Estimated by a model fitted to DFT

With ML-r2SCAN+rVV10, we obtain for Cmcm CaAg(010) on top of R-3m RbTmO2(10-14) (remark: this method failed a lab check: work of separation) a work of separation of 0.93 J/m².
Calculations on I4/mmm Hf3Te2(001) on top of I4_1/amd SrCu2O2(100) with ML-r2SCAN+rVV10 (remark: this method failed a lab check: work of separation) yield a work of separation of 0.56 J/m².
With ML-r2SCAN+rVV10, we obtain for barium(110) on a Mo-terminated strontium molybdate(IV) (001) substrate (remark: this method has passed no lab check, and failed one on pairs that react) a work of separation of 1.9 J/m².
With ML-r2SCAN+rVV10, we obtain for Pm-3m ruthenium aluminide (100) on top of P4/mmm CuAu(101) a work of separation of 3.52 J/m².
Calculations on I41/a CaWO4(001) on Pnma CaTiO3(010) with ML-r2SCAN+rVV10 yield a work of separation of 1.5 J/m².
With ML-r2SCAN+rVV10, we obtain for P6_3/mmc Pt2Si3(0001) on top of P4/mbm Nb3B2(110) a work of separation of 4.17 J/m².
With ML-r2SCAN+rVV10, we obtain for P2_12_12_1 silver metasilicate (001) on top of Pnma PbBi2S4(001) a work of separation of 1.06 J/m².
With ML-r2SCAN+rVV10, we obtain for R-3m RbYS2(10-14) on top of Cmcm sodium tetrafluoroaluminate (010) a work of separation of 0.29 J/m².
Calculations on Fm-3m palladium(111) on top of P-6m2 tungsten carbide (10-10) with ML-r2SCAN+rVV10 yield a work of separation of 4.35 J/m².
With ML-r2SCAN+rVV10, we obtain for P42/mnm RuO2(100) on Pnma Sb2S3(100) (remark: this method failed a lab check: work of separation) a work of separation of 0.6 J/m².
Calculations on Pm-3m polonium(100) on top of P6_3/mmc beryllium(0001) with ML-r2SCAN+rVV10 yield a work of separation of 0.75 J/m².
Calculations on Fm-3m sodium selenide (110) on top of P-6c2 BaTiSi3O9(0001) with ML-r2SCAN+rVV10 yield a work of separation of 0.89 J/m².
Calculations on platinum(111) on a C-terminated Ti3AlC(001) substrate with ML-r2SCAN+rVV10 (remark: this method has passed no lab check, and failed one on pairs that react) yield a work of separation of 4.73 J/m².
Calculations on Pnma cesium lead bromide (010) on top of P4/nmm lead chlorofluoride (001) with ML-r2SCAN+rVV10 yield a work of separation of 0.32 J/m².
Calculations on I4/mcm dihafnium silicide (211) on top of Fm-3m rubidium chloride (100) with ML-r2SCAN+rVV10 (remark: this method failed a lab check: work of separation) yield a work of separation of 0.52 J/m².
Calculations on Pm-3m ScRh3(100) on top of P-43m copper vanadium selenide (100) with ML-r2SCAN+rVV10 (remark: this method failed a lab check: work of separation) yield a work of separation of 2.08 J/m².
With ML-r2SCAN+rVV10, we obtain for Fd-3m NdPt2(100) on top of P6_3/mcm pentatitanium trisilicide (10-10) a work of separation of 3.85 J/m².
Calculations on Fd-3m HfW2(111) on top of P-62m tantalum nitride (11-20) with ML-r2SCAN+rVV10 yield a work of separation of 4.58 J/m².
With ML-r2SCAN+rVV10, we obtain for Pm-3m HoHg(100) on Pm-3m HfIr3(100) a work of separation of 4.46 J/m².
Calculations on F-43m LiAlSi(110) on P63/mmc BaAgSb(10-10) with ML-r2SCAN+rVV10 yield a work of separation of 0.73 J/m².
With ML-r2SCAN+rVV10, we obtain for I4/mmm NbPd3(112) on top of P6_3/mmc nickel arsenide (10-10) a work of separation of 2.73 J/m².
Calculations on F-43m ZnS(110) on Pa-3 SrN2O6(110) with ML-r2SCAN+rVV10 yield a work of separation of 0.34 J/m².
With ML-r2SCAN+rVV10, we obtain for Fm-3m scandium dodecaboride (100) on top of P6_3/mcm pentatitanium trisilicide (10-10) a work of separation of 4.93 J/m².
With ML-r2SCAN+rVV10, we obtain for Pm-3m PdCu3(111) on top of P6/mmm YCu5(0001) a work of separation of 3.63 J/m².